To the reader: each result here is what a machine-learned model estimates the named functional would give, not a calculation or measurement. Some random noise has been added.

ML-estimated r2SCAN predicts the interfacial segregation energy (energy at the preferred interface site, taking the semiconductor interior as zero) for a single Cr interstitial located at the Ge(001)/Ta boundary (remark: an idealized interface) to be -2.93 eV.
For the defect-pair binding energy (all species neutral, positive for attraction) for the nearest-neighbour pair of a single In atom replacing Si and Li at an interstitial site in Si (Fd-3m), the ML-estimated HSE06 value is 1.7 eV.
In the ML-estimated HSE06 description of an interstitial F atom next to an interstitial vanadium atom in Ge (Fd-3m), the defect-pair binding energy (all species neutral, positive for attraction) is 1.5 eV.
For HfSiO4 (I41/amd) with a single Pt interstitial sitting right next to interstitial Pd, we find the ML-estimated HSE06 binding energy (separated minus paired, all defects neutral) to be 1.86 eV.
This section concerns Co at an interstitial site and an extra Pt atom between lattice sites in adjacent positions in the SiGe, ordered as zinc blende (the real alloy is random) lattice, whose pair binding energy (energy of the isolated neutral defects minus that of the neutral pair) in ML-estimated HSE06 is 1.0 eV.
